## hexagonal SrZrNi10 [P63/mmc]
ML-r²SCAN results
Drude plasma frequency: 3.3 eV

## trigonal CaMgSc [P3m1]
ML-r²SCAN results
Drude plasma frequency: 2.8 eV

## orthorhombic ScCo2Si4 [Pnma]
ML-r²SCAN results
Drude plasma frequency: 3.0 eV

## orthorhombic WSi [Pnma]
ML-r²SCAN, from the Fermi surface results
average plasma frequency ωp: 3.1 eV

## Ti6AlGa5Ag2Au10 [P4/mmm]
ML-r²SCAN results
Drude plasma frequency: 4.0 eV

## tetragonal Ga2Pd2Ag [P4/mbm]
ML-r²SCAN results
Drude plasma frequency: 5.7 eV

## tetragonal Sr2YPt4Bi3 [P-4m2]
ML-r²SCAN+rVV10 results
Drude plasma frequency: 3.1 eV

## cubic ZrScCr8Cu2Se16 [F-43m]
ML-r²SCAN results
Drude plasma frequency: 1.0 eV

## orthorhombic Tl4CuTe8Mo3Pd2 [Pmmn]
ML-r²SCAN+rVV10 results
Drude plasma frequency: 1.8 eV

## triclinic Ag13Al2 [P-1]
ML-r²SCAN results
Drude plasma frequency: 6.7 eV

## orthorhombic ScFeC [Cmmm]
ML-r²SCAN results
Drude plasma frequency: 2.2 eV

## Ti15TaS32 [R-3m]
ML-r²SCAN results
Drude plasma frequency: 1.5 eV

## hexagonal Ni3Ag2BPt6Au3 [P-62m]
ML-r²SCAN results
Drude plasma frequency: 4.3 eV

## tetragonal LaYMgNi3Ag2Ge2 [P4/mmm]
ML-r²SCAN results
Drude plasma frequency: 4.1 eV

## tetragonal Ir2ZnGe2 [I4/mmm]
ML-r²SCAN results
Drude plasma frequency: 4.8 eV

## triclinic KTc2O6 [P-1]
ML-r²SCAN results
Drude plasma frequency: 1.5 eV

## Sr4Sc4Zn3Cu6Ge11 [P4/mmm]
ML-r²SCAN results
Drude plasma frequency: 3.3 eV

## tetragonal Hf4GaBi [I422]
ML-r²SCAN results
Drude plasma frequency: 2.9 eV

## monoclinic In3Sb2Te2 [C2/m]
ML-r²SCAN+rVV10 results
Drude plasma frequency: 3.4 eV

## Sc3Pt12Sb [P4/mmm]
ML-r²SCAN results
unscreened plasma frequency ωp from the r²SCAN functional: 2.7 eV

## orthorhombic Cu4In3Si [Pmm2]
ML-r²SCAN results
Drude plasma frequency: 6.9 eV

## tetragonal YIr2GaSi [P4/nmm]
ML-r²SCAN results
Drude plasma frequency: 4.3 eV

## monoclinic Ti2Nb3SnTeC2 [Pm]
ML-r²SCAN results
Drude plasma frequency: 3.1 eV

## CsCa2Nb2O7 [Pmc21]
ML-r²SCAN, from the Fermi surface results
average plasma frequency ωp: 2.3 eV